{"compound": "LaH2Cl", "space_group": "R-3m", "method": "ML-r2SCAN+rVV10 shifted to the HSE06 gap", "direct absorption at 589 nm [per μm]": 0.0}
{"compound": "TeO3", "space_group": "Pnma", "method": "ML-r2SCAN shifted to the HSE06 gap", "direct absorption at 589 nm [per μm]": 0.0}
{"compound": "FrK2ReF8", "space_group": "P63mc", "method": "ML-r2SCAN shifted to the HSE06 gap", "direct absorption at 589 nm [per μm]": 0.0}
{"compound": "Eu4Mg3F14", "space_group": "P-62m", "method": "ML-r2SCAN shifted to the HSE06 gap", "direct absorption at 589 nm [per μm]": 0.0}
{"compound": "Ba2SrBi2", "space_group": "P-3m1", "method": "ML-r2SCAN+rVV10 shifted to the HSE06 gap", "direct absorption at 589 nm [per μm]": 25.7}
{"compound": "Fr2Rb6MgAl2I16", "space_group": "R3m", "method": "ML-r2SCAN+rVV10 shifted to the HSE06 gap", "direct absorption at 589 nm [per μm]": 0.0}
{"compound": "alpha-ZrMo2O8", "method": "ML-r2SCAN+rVV10 shifted to the HSE06 gap", "direct absorption at 589 nm [per μm]": 0.0}
{"compound": "RaSnAs2", "space_group": "I-42d", "method": "ML-r2SCAN+rVV10 shifted to the HSE06 gap", "direct absorption at 589 nm [per μm]": 13.2}
{"compound": "TlAlO3", "space_group": "P63/mmc", "method": "ML-r2SCAN shifted to the HSE06 gap", "direct absorption at 589 nm [per μm]": 0.0}
{"compound": "Hf5W3O19", "space_group": "C2", "method": "ML-r2SCAN shifted to the HSE06 gap", "direct absorption at 589 nm [per μm]": 0.0}
{"compound": "ordered Sr3.5Ca0.5PuO6", "space_group": "R32", "method": "ML-r2SCAN shifted to the HSE06 gap", "direct absorption at 589 nm [per μm]": 0.0}
{"compound": "K4Na2Sr3O6", "space_group": "P21", "method": "ML-r2SCAN+U shifted to the HSE06 gap", "direct absorption at 589 nm [per μm]": 0.0}
{"compound": "Cs3SbF8", "space_group": "P63mc", "method": "ML-r2SCAN shifted to the HSE06 gap", "direct absorption at 589 nm [per μm]": 0.0}
{"compound": "ordered RbGa0.5Al0.5O2", "space_group": "I-4", "method": "ML-r2SCAN shifted to the HSE06 gap", "direct absorption at 589 nm [per μm]": 0.0}
{"compound": "BaTi(VO4)2", "space_group": "P-3m1", "method": "ML-r2SCAN shifted to the HSE06 gap", "direct absorption at 589 nm [per μm]": 0.0}
{"compound": "Mn2GeO5", "space_group": "C2/c", "method": "ML-r2SCAN+U shifted to the HSE06 gap", "direct absorption at 589 nm [per μm]": 0.1}
{"compound": "K3Mg2MnF9", "space_group": "P-3m1", "method": "ML-r2SCAN+U shifted to the HSE06 gap", "direct absorption at 589 nm [per μm]": 0.0}
{"compound": "Na7H5O", "space_group": "Cmcm", "method": "ML-r2SCAN shifted to the HSE06 gap", "direct absorption at 589 nm [per μm]": 0.0}
{"compound": "NiAl2TeO6", "space_group": "C2/c", "method": "ML-r2SCAN+U shifted to the HSE06 gap", "direct absorption at 589 nm [per μm]": 0.0}
{"compound": "Mg2In2Te5", "space_group": "P-3m1", "method": "ML-r2SCAN+rVV10 shifted to the HSE06 gap", "direct absorption at 589 nm [per μm]": 5.5}
{"compound": "CuMnGaS3", "space_group": "I-42d", "method": "ML-r2SCAN shifted to the HSE06 gap", "direct absorption at 589 nm [per μm]": 0.0}
{"compound": "HgYON", "space_group": "Cm", "method": "ML-r2SCAN shifted to the HSE06 gap", "direct absorption at 589 nm [per μm]": 0.0}
{"compound": "Bi2TeSeI2", "space_group": "Pm", "method": "ML-r2SCAN+rVV10 shifted to the HSE06 gap", "direct absorption at 589 nm [per μm]": 1.1}
{"compound": "InCoO3", "space_group": "R-3", "method": "ML-r2SCAN shifted to the HSE06 gap", "direct absorption at 589 nm [per μm]": 0.0}